Properties predicted by machine learning for real and hypothetical materials (not calculations)

According to ML-r2SCAN+rVV10 with HSE06 band edges, the tetragonal niobium phosphide (101)/rhombohedral thallium bismuth telluride (0001) interface (remark: this method failed a lab check) has a ΦBn of -0.4 eV. According to ML-r²SCAN, a neutral vacancy on the Sb sublattice (V_Sb) in RhLa5Sb4 (space group No. 129) (Sb-rich chemical potentials) has a formation energy of 3.3 eV. According to ML-r2SCAN+rVV10, a-Ta0.66Si0.16Ti0.1Zr0.08O2.33 (remark: a learned potential made the glass) has an energy of formation of -3.1 eV/atom. At the ML-r2SCAN+rVV10 with HSE06 band edges level, monolayer Sb2Te3 on TaC(100) (remark: this method failed a lab check) shows a ΦBn of -0.4 eV. At the ML-r²SCAN level, a film of V3Pt on amorphous hafnium oxide (remark: a learned potential made the glass; this method failed a lab check) shows a metal gate effective work function of 4.0 eV. According to ML-r²SCAN, a (211) slab of Cu4Sr3As4 (space group No. 71) has a surface energy of 0.7 J m-2. At the ML-r²SCAN level, YCo3 on 4H-SiC(0001) shows an interfacial energy γ of 1.6 J m-2. According to ML-r2SCAN+U and HSE06, Mn2Li3O5 (space group No. 2) has a static dielectric constant ε0 of 16. According to ML-r2SCAN with HSE06 band edges, a Co dopant on a Hf site (Co_Hf) in HfO2 (space group No. 61) (in the growth environment that most promotes this defect) (remark: further charges may be stable) has a defect formation energy at mid-gap of 1.0 eV. At the ML-r²SCAN level, PbTc on amorphous Al2O3 (remark: a learned potential made the glass; this method failed a lab check) shows a metal gate effective work function of 4.1 eV. According to ML-DFT-LDA, NbSc3Si8 (space group No. 38) has a modulus of elasticity in shear of 88 GPa. According to ML-r²SCAN, a (10-1) slab of ordered CaHf0.5Zr0.5As2 (space group No. 10) has a workfunction of 4.1 eV. At the ML-r²SCAN level, Cu2SnSb2 (space group No. 139) shows a Drude plasma frequency of 6.6 eV. According to ML-r2SCAN+rVV10, a (001) slab of CrPrS3 (space group No. 62) has a surface energy of 1.0 J m-2. At the ML-r2SCAN with HSE06 band edges level, platinum dibismuthide in contact with silicon(110) (remark: this method failed a lab check) shows a ΦBn of 0.7 eV. At the ML-r2SCAN+rVV10 level, a (100) slab of GdAsO5H2 (space group No. 4) shows a surface energy of 0.7 J m-2. According to ML-r2SCAN+rVV10, a-Si0.37Ta0.36Ge0.27O2.18 (remark: a learned potential made the glass) has a dens. of 4.6 g/cc. According to ML-r²SCAN, CaTiS3O12 (space group No. 161) has an electron effective mass of 7 m0. At the ML-GGA-PBEsol level, Mn2PrBaO5 (space group No. 123) shows a resistivity ρ at 300 K of 36 μΩ-cm. According to ML-HSE06+SOC, a SiGe (Ge fraction 0.96875)/ZnSTe (Te fraction 0.5625) heterostructure grown on InP(001) (remark: this method failed a lab check) has an electron barrier from Si0.03125Ge0.96875 into ZnS0.4375Te0.5625 of 0.7 eV. According to ML-r²SCAN, a-Al0.53Hf0.39Zr0.08O1.735 (remark: a learned potential made the glass) has an εs of 14. At the ML-r2SCAN+rVV10 level, BL YTe2Se (remark: this method failed a lab check) shows a reversible work of separation per unit interface area of 0.39 J m-2. At the ML-r²SCAN level, Zn7Au4Ag (space group No. 2) shows a resistivity ρ at 300 K of 12 μΩ-cm. At the ML-r2SCAN+rVV10 with HSE06 band edges level, single-layer MoSi2N4 on a Td-WTe2 electrode (remark: this method failed a lab check) shows a ΦBn of 0.9 eV. At the ML-r2SCAN, quasi-harmonic to first order level, Os3Sn2CrTiAc9 (space group No. 38) shows an αV/3 at room temperature (r2SCAN) of 10 ppm/°C. At the ML-r2SCAN with hybrid band edges level, amorphous Sc0.6Zr0.4O1.7 on top of gallium nitride (remark: a learned potential made the glass; this method failed a lab check) shows an electron barrier from GaN into Sc0.6Zr0.4O1.7 of 1.6 eV. According to ML-HSE, Mn4SiBi2 (space group I4/mcm) has a predicted bandgap energy of 0.0 eV. According to ML-HSE, PuErCsO4 (space group No. 19) has an ε_inf of 3.7. At the ML-r²SCAN level, Li2NaPS4 (space group No. 121) shows a hole effective mass of 1.4 m0. At the ML-r²SCAN level, Sm3ScCO2F (space group Amm2) shows a formation energy per atom of -2.5 eV/atom. At the ML-r2SCAN+rVV10, quasi-harmonic to first order level, Cr2Ge (space group No. 194) shows an αV/3 at room temperature (r2SCAN) of 16 ppm/°C. At the ML-r2SCAN+rVV10 level, a-Hf0.68Ta0.25Zr0.07O2.125 (remark: a learned potential made the glass) shows an energy of formation of -3.5 eV/atom.